A fitted model's guesses for possibly hypothetical materials

Calculations on In0.375Ga0.625As0.8125P0.1875/GaAs0.75P0.25 on GaAs(001) with ML-HSE06 + spin-orbit coupling (remark: this method failed a lab check) yield a valence band offset of In0.375Ga0.625As0.8125P0.1875 with respect to GaAs0.75P0.25 of 0.13 eV. With ML-HSE06 + spin-orbit coupling, we obtain for Al0.375Ga0.625As0.5625Sb0.4375/In0.25Ga0.75As0.75Sb0.25 on MgS(001) (remark: this method failed a lab check) a valence band offset of Al0.375Ga0.625As0.5625Sb0.4375 with respect to In0.25Ga0.75As0.75Sb0.25 of -0.07 eV. Calculations on In0.6875Ga0.3125P/CdSe on InP(001) with ML-HSE06 + spin-orbit coupling (remark: this method failed a lab check) yield a valence band offset of In0.6875Ga0.3125P with respect to CdSe of 0.34 eV. Calculations on ZnS0.125Se0.375Te0.5/indium phosphide, strained to InP (001) with ML-HSE06 + spin-orbit coupling (remark: this method failed a lab check) yield a valence band offset of ZnS0.125Se0.375Te0.5 with respect to InP of 0.10 eV. Calculations on germanium/Al0.875Ga0.125As0.9375Sb0.0625, strained to GaAs (110) with ML-HSE06 + spin-orbit coupling (remark: this method failed a lab check) yield a valence band offset of Ge with respect to Al0.875Ga0.125As0.9375Sb0.0625 of 1.00 eV. With ML-HSE06 + spin-orbit coupling, we obtain for Si0.03125Ge0.96875/Al0.4375Ga0.5625As on GaAs(001) (remark: this method failed a lab check) a valence band offset of Si0.03125Ge0.96875 with respect to Al0.4375Ga0.5625As of 0.84 eV. With ML-HSE06 + spin-orbit coupling, we obtain for germanium/AlAsP (P fraction 0.0625), strained to Sn0.84375As0.15625 (001) (remark: this method failed a lab check) a valence band offset of Ge with respect to AlAs0.9375P0.0625 of 0.96 eV. With ML-HSE06 + spin-orbit coupling, we obtain for gallium antimonide/AlAsP (P fraction 0.75), strained to Cd0.625Mg0.375S (110) (remark: this method failed a lab check) a valence band offset of GaSb with respect to AlAs0.25P0.75 of 1.65 eV. Calculations on Al0.1875Ga0.8125As/Al0.875Ga0.125As0.5625P0.4375 on GaAs0.875Sb0.125(001) with ML-HSE06 + spin-orbit coupling (remark: this method failed a lab check) yield a valence band offset of Al0.1875Ga0.8125As with respect to Al0.875Ga0.125As0.5625P0.4375 of 0.51 eV. With ML-HSE06 + spin-orbit coupling, we obtain for In0.4375Ga0.5625As0.625P0.375/In0.1875Al0.8125P on GaAs(110) (remark: this method failed a lab check) a valence band offset of In0.4375Ga0.5625As0.625P0.375 with respect to In0.1875Al0.8125P of 0.83 eV. With ML-HSE06 + spin-orbit coupling, we obtain for GaAsP (P fraction 0.25)/AlGaSb (Al fraction 0.0625), strained to InP (001) (remark: this method failed a lab check) a valence band offset of GaAs0.75P0.25 with respect to Al0.0625Ga0.9375Sb of -0.68 eV. Calculations on In0.4375Ga0.5625As0.5625P0.4375/gallium phosphide, strained to Al0.5625Ga0.4375As (001) with ML-HSE06 + spin-orbit coupling (remark: this method failed a lab check) yield a valence band offset of In0.4375Ga0.5625As0.5625P0.4375 with respect to GaP of 0.18 eV. With ML-HSE06 + spin-orbit coupling, we obtain for GaAsP (P fraction 0.375)/GaAsP (P fraction 0.75), strained to GaAs (001) (remark: this method failed a lab check) a valence band offset of GaAs0.625P0.375 with respect to GaAs0.25P0.75 of 0.09 eV. Calculations on indium arsenide/AlGaSb (Al fraction 0.5625), strained to GaAs0.375Sb0.625 (001) with ML-HSE06 + spin-orbit coupling (remark: this method failed a lab check) yield a valence band offset of InAs with respect to Al0.5625Ga0.4375Sb of -0.47 eV. Calculations on In0.0625Ga0.9375As0.75P0.25/Rh0.9375Sn0.0625, strained to Ge0.96875Sn0.03125 (001) with ML-HSE06 + spin-orbit coupling (remark: this method failed a lab check) yield a valence band offset of In0.0625Ga0.9375As0.75P0.25 with respect to Rh0.9375Sn0.0625 of 0.33 eV. With ML-HSE06 + spin-orbit coupling, we obtain for AlPSb (Sb fraction 0.75)/InGaAs (In fraction 0.875), strained to In0.25Al0.75Sb (001) (remark: this method failed a lab check) a valence band offset of AlP0.25Sb0.75 with respect to In0.875Ga0.125As of 0.02 eV. With ML-HSE06 + spin-orbit coupling, we obtain for GaAsP (P fraction 0.0625)/InGaP (In fraction 0.125), strained to GaAs0.6875P0.3125 (001) (remark: this method failed a lab check) a valence band offset of GaAs0.9375P0.0625 with respect to In0.125Ga0.875P of 0.42 eV. Calculations on Al0.5625Ga0.4375As0.1875P0.8125/AlGaAs (Al fraction 0.25), strained to GaP (001) with ML-HSE06 + spin-orbit coupling (remark: this method failed a lab check) yield a valence band offset of Al0.5625Ga0.4375As0.1875P0.8125 with respect to Al0.25Ga0.75As of -0.73 eV. With ML-HSE06 + spin-orbit coupling, we obtain for In0.625Al0.375As0.8125P0.1875/Al0.5625Ga0.4375As on InP(001) (remark: this method failed a lab check) a valence band offset of In0.625Al0.375As0.8125P0.1875 with respect to Al0.5625Ga0.4375As of -0.12 eV. Calculations on In0.3125Ga0.6875As0.5Sb0.5/MgSSe (Se fraction 0.75), strained to InP (001) with ML-HSE06 + spin-orbit coupling (remark: this method failed a lab check) yield a valence band offset of In0.3125Ga0.6875As0.5Sb0.5 with respect to MgS0.25Se0.75 of 2.39 eV. With ML-HSE06 + spin-orbit coupling, we obtain for gallium nitride/gallium nitride, strained to GaN (10−10) (remark: this method failed a lab check) a valence band offset of the first layer with respect to the second layer of 0.00 eV. With ML-HSE06 + spin-orbit coupling, we obtain for Zn0.75Mg0.25Se0.25Te0.75/MgSe on GaSb(110) (remark: this method failed a lab check) a valence band offset of Zn0.75Mg0.25Se0.25Te0.75 with respect to MgSe of 1.39 eV. With ML-HSE06 + spin-orbit coupling, we obtain for InGaAs (In fraction 0.8125)/InAlAs (In fraction 0.375), strained to InAs (001) (remark: this method failed a lab check) a valence band offset of In0.8125Ga0.1875As with respect to In0.375Al0.625As of 0.15 eV. Calculations on ZnSe0.875Te0.125/GaAs0.8125P0.1875 on GaAs(110) with ML-HSE06 + spin-orbit coupling (remark: this method failed a lab check) yield a valence band offset of ZnSe0.875Te0.125 with respect to GaAs0.8125P0.1875 of -0.62 eV.